ML-DFT-r2SCAN gives tetragonal K<sub>4</sub>UO<sub>5</sub> (I4/m) a distance to the next conduction band of 0.4 eV. ML-DFT-r2SCAN gives SbAsO3 (P21/c) a distance to the next conduction band of 0.1 eV. ML-r2SCAN+rVV10 predicts that monoclinic Zn<sub>2</sub>Ge<sub>2</sub>SbAs<sub>3</sub> (C2) has a distance to the next conduction band of 0.7 eV. ML-DFT-r2SCAN predicts that orthorhombic Na<sub>2</sub>MgBe<sub>2</sub>S<sub>4</sub> (Fmmm) has a distance to the next conduction band of 0.5 eV. ML-DFT-r2SCAN gives monoclinic TlGdW<sub>2</sub>O<sub>8</sub> (C2/c) a distance to the next conduction band of 0.1 eV. ML-r2SCAN+rVV10 predicts that monoclinic Si<sub>9</sub>H<sub>9</sub>F<sub>3</sub>N<sub>2</sub>O<sub>3</sub>Se (P2<sub>1</sub>) has a distance to the next conduction band of 0.0 eV. ML-DFT-r2SCAN predicts that trigonal Rb<sub>24</sub>La<sub>7</sub>GaSb<sub>16</sub>O<sub>48</sub> (P-3m1) has a distance to the next conduction band of 0.1 eV. ML-r2SCAN+rVV10 gives triclinic C<sub>12</sub>H<sub>12</sub>I<sub>2</sub>N<sub>2</sub>O<sub>3</sub> (P-1) a distance to the next conduction band of 0.1 eV.